Task: estimate the ML-r²SCAN result for Hf4 Ir1 Ni3 (space group Pmm2).
Answer: shear elastic modulus 42.5 GPa

Q: What does ML-r2SCAN+D3 give for non-crystalline AlAsTeSe (atomic ratio Al:As:Te:Se = 10:18:59:13) (remark: a learned potential made the glass)?
A: The predicted band gap (tail states excluded) is 1.07 eV.

Q: What does ML-r²SCAN give for the Sb_Ta–Ta_Sb double antisite in Cs1 Sb2 Ta1 (space group I4/mcm) (charge: 0)?
A: The energy required to interchange two atoms on nearby lattice sites is 3.02 eV.

Task: estimate the ML-r2SCAN with HSE06 band edges result for O vacancy in C14H11NO4 (space group C2/c) (in the growth that favours it most) (remark: further charges may be stable).
Answer: midgap formation energy 0.85 eV